Surrogate-model predictions

1. α-quartz SiO2 (P3221), As on O's site next to C on O's site: ML-HSE06 binding energy (positive if they attract) (As_O(-1) + C_O(-2) → As_O–C_O(-3)) -0.55 eV
2. ZnSe, Al_Zn–Be_Zn: estimated HSE06 binding energy (positive if they attract) (Al_Zn(+1) + Be_Zn(0) → Al_Zn–Be_Zn(+1)) 0.07 eV
3. Si, F_i–Mn_i: ML-estimated HSE06 binding energy (positive if they attract) (between neutral defects) 1.8 eV
4. AlN, Be_i–H_i: estimated HSE06 (remark: shallow levels aren't counted) transition level below conduction band (+3/+1) 3.93 eV
5. GaAs, Al_Ga–Li_Ga: ML-estimated HSE06 binding energy (positive if they attract) (Al_Ga(0) + Li_Ga(0) → Al_Ga–Li_Ga(0)) 0.02 eV
6. C (Fd-3m), Cd migration by the vacancy mechanism, diamond-cubic, on C's site, paired with a vacancy of C, charge -2: ML-estimated r2SCAN migration barrier 9.34 eV
7. bixbyite Sc2O3 (No. 206), As_i diffusion, q=-1: ML-predicted r2SCAN migration barrier 1.18 eV
8. bromellite (BeO), F_O–Ni_i: ML-HSE06 binding energy (positive if they attract) (F_O(+1) + Ni_i(+2) → F_O–Ni_i(+3)) -1.87 eV
9. monoclinic ZrO2 (P21/c), Be on Zr's site next to La on Zr's site: ML-predicted HSE06 binding energy (positive if they attract) (Be_Zr(+1) + La_Zr(-1) → Be_Zr–La_Zr(0)) 1.74 eV
10. ZrHfO4 (No. 7), Si_Hf–Mn_i, ordered alloy structure: ML-estimated HSE06 binding energy (positive if they attract) (Fermi level at the host's own trapped hole's level) 1.23 eV
11. ceria (CeO2) (Fm-3m), Be on Ce's site next to a vacancy of O: ML-estimated HSE06 (remark: shallow levels aren't counted) transition level above valence band (+2/0) 1.13 eV
12. ZnO, Cl_i–Mn_i: ML-HSE06 binding energy (positive if they attract) (Cl_i(+1) + Mn_i(+3) → Cl_i–Mn_i(+4)) -1.17 eV
13. sinoite (Si2N2O), Ca_Si–Zr_Si: ML-HSE06 binding energy (positive if they attract) (between neutral defects) 0.83 eV
14. 3C-SiC (No. 216), Mg_i diffusion, q=+2: ML-HSE06 migration barrier 2.46 eV
15. HfO2 (Pca21), Ba on Hf's site next to K on Hf's site: estimated HSE06 (remark: shallow levels aren't counted) transition level above valence band (-3/-5) 2.24 eV
16. tetragonal SnO (No. 129), Fe_i diffusion, q=+3: ML-predicted HSE06 migration barrier 0.75 eV